- Hf3In6Rh (P21/m): ML-r²SCAN largest principal value of ωp 3.26 eV
- triclinic Ba₂Sr₂MgCdAs₂P₂ (P1̄, triclinic): ML-r2SCAN+rVV10 rate of change of the band gap with pressure -19 meV/GPa
- EuCu2O4 (I41/a): ML-r²SCAN D(EF) 0.553 per eV per atom
- CaCd2SeS2 (P63/mmc): ML-r2SCAN+rVV10 predicted min. direct gap (incl. SOC) 1.55 eV
- monoclinic Ba₃Cd₂As₄ (C2/m, monoclinic): ML-r²SCAN stiffness matrix element C12 26 GPa
- Sr2YSc2CuAg10 (Pbcm): ML-r²SCAN reflectivity for light of wavelength 650 nm 63.8 %
- rhombohedral Ba₃Rh₆PtNi₂ (R3̄m, rhombohedral): ML-r²SCAN spin-orbit-corrected cohesive energy E_coh 4.52 eV per atom
- cubic Ba₈Ti₄FeO₂₄F₃ (Fm3̄m, cubic): ML-r2SCAN+U light transmittance τv of a 10 nm layer 88 %
- orthorhombic La₃Rh₄Sb₄ (Immm, orthorhombic): ML-r²SCAN average interband ε₂ between 800 and 2500 nm 24.8
- monoclinic Ca₂CrHfO₆ (P2₁/c, monoclinic): ML-r2SCAN+U transverse sound velocity 4.17 km s⁻¹
- tetragonal Y₃AlC₃ (P4/mmm, tetragonal): ML-r²SCAN largest principal value of ωp 3.49 eV
- cubic Li₃CrO₄F (P4̄3m, cubic): ML-r²SCAN non-SOC r2SCAN band gap 3.29 eV
- monoclinic Y₂As₃P₃ (P2, monoclinic), for T = 300 K: ML-r²SCAN lattice component of thermal diffusivity 2.35 mm²/s
- tetragonal U₂Rh₂In (P4/mbm, tetragonal): ML-r²SCAN rms electron group velocity at EF 1.66 ×10⁵ m/s
- NaPrTe2 (Fd-3m), N on Te's site, in the growth that favours it most: ML-r2SCAN+rVV10 with HSE06 band edges (remark: further charges may be stable) E_form at the VBM (q = 0) 2.10 eV
- monoclinic Mo₂P₃O₁₀ (P2₁/m, monoclinic): ML-r2SCAN+rVV10 crystal binding energy relative to isolated atoms 5.63 eV per atom